compound	functional	remark	n-type Schottky barrier [eV]
B (11-20) with a CoSi (111) overlayer, lattice match 3	ML-r2SCAN+rVV10 with HSE06 band edges	this method failed a lab check	1.93
hexagonal Si3N4 (0001) with a ZrRu (110) overlayer	ML-r2SCAN+rVV10 with HSE06 band edges	this method failed a lab check	3.84
MnPS3 (001) with a FeAl3Si2 (001) overlayer	ML-r2SCAN+rVV10 with HSE06 band edges	this method failed a lab check	0.92
AlN (10-10) with an Ir (110) overlayer, lattice match 2	ML-r2SCAN+rVV10 with HSE06 band edges	this method failed a lab check	3.27
Te (10-10) with a Co2MnGa (110) overlayer	ML-r2SCAN+rVV10 with HSE06 band edges	this method failed a lab check	0.31
CaWO4 (101) with a Co2Si (001) overlayer	ML-r2SCAN+rVV10 with HSE06 band edges	this method failed a lab check	1.68
CaCO3 (0001) with a PtSe2 (0001) overlayer	ML-r2SCAN+rVV10 with HSE06 band edges	this method failed a lab check	4.73
Ag2SiS3 (001) with a WB2 (10-12) overlayer	ML-r2SCAN+rVV10 with HSE06 band edges	this method failed a lab check	1.28
orthorhombic BaTiO3 (010) with a Fe3O4 (111) overlayer	ML-r2SCAN+rVV10 with HSE06 band edges	this method failed a lab check	0.33
P42/mnm MoO2(101) on P63/mmc MnTe(10-10)	ML-r2SCAN+rVV10 with HSE06 band edges	this method failed a lab check	0.50
BaZnO2 (10-10) with an YSe (100) overlayer	ML-r2SCAN+rVV10 with HSE06 band edges	this method failed a lab check	0.39
Ca2AsI (0001) with a Ta2B (101) overlayer	ML-r2SCAN+rVV10 with HSE06 band edges	this method failed a lab check	0.67
BaAgSb (0001) with a MnAl (001) overlayer	ML-r2SCAN+rVV10 with HSE06 band edges	this method failed a lab check	0.79
CdSnP2 (100) with a Na (110) overlayer	ML-r2SCAN+rVV10 with HSE06 band edges	this method failed a lab check	0.10
P63/mmc Zr(0001) on Fm-3m NaF(100), fit 2	ML-r2SCAN+rVV10 with HSE06 band edges	this method failed a lab check	1.91
K2PtCl6 (100) with a NbSi2 (10-10) overlayer, lattice match 4	ML-r2SCAN+rVV10 with HSE06 band edges	this method failed a lab check	0.68
tetragonal Pr2O2Se (101) with a Mg (0001) overlayer, lattice match 4	ML-r2SCAN+rVV10 with HSE06 band edges	this method failed a lab check; 4f levels left out	1.12
Dy2O3 (110) with an Ag (100) overlayer	ML-r2SCAN+rVV10 with HSE06 band edges	this method failed a lab check; 4f levels left out	2.42
HgCdTe2 (001) [zincblende (100)] with a Pt (100) overlayer	ML-r2SCAN+rVV10 with HSE06 band edges	this method failed a lab check	-0.18
HfSiO4 (110) with a MgAu (111) overlayer	ML-r2SCAN+rVV10 with HSE06 band edges	this method failed a lab check	1.89
MgCN2 (01-12) with a ZrC (100) overlayer	ML-r2SCAN+rVV10 with HSE06 band edges	this method failed a lab check	2.53
Mg2Sn (111) with a ThRh3 (100) overlayer	ML-r2SCAN+rVV10 with HSE06 band edges	this method failed a lab check	0.10
KAgO (101) with a monoclinic MoO2 (10-1) overlayer	ML-r2SCAN+rVV10 with HSE06 band edges	this method failed a lab check	1.98
tetragonal ZrO2 (001) with an AuZn (100) overlayer	ML-r2SCAN+rVV10 with HSE06 band edges	this method failed a lab check	0.87
BaZrN2 (001) with a NbAs (001) overlayer	ML-r2SCAN+rVV10 with HSE06 band edges	this method failed a lab check	0.03
YF3 (010) with a Co2FeAl (100) overlayer	ML-r2SCAN+rVV10 with HSE06 band edges	this method failed a lab check	3.09
Mg2V2O7 (001) with a CuAl (11-2) overlayer	ML-r2SCAN+rVV10 with HSE06 band edges	this method failed a lab check	0.40
Fm-3m Au(111) on F-43m BAs(110)	ML-r2SCAN+rVV10 with HSE06 band edges	this method failed a lab check	1.34
P63/mmc Hf(0001) on I-42d CuGaSe2(110)	ML-r2SCAN+rVV10 with HSE06 band edges	this method failed a lab check	0.15
P63/mmc NbSe2(0001) on Cmc21 Zn2PN3(100)	ML-r2SCAN+rVV10 with HSE06 band edges	this method failed a lab check	3.55
Pa-3 PdAs2(100) on Pmc21 AlGaN2(010) [wurtzite (10-10)]	ML-r2SCAN+rVV10 with HSE06 band edges	this method failed a lab check	1.95
P6/mmm SrAg5(10-10) on P4mm PbTiO3(100)	ML-r2SCAN+rVV10 with HSE06 band edges	this method failed a lab check	0.15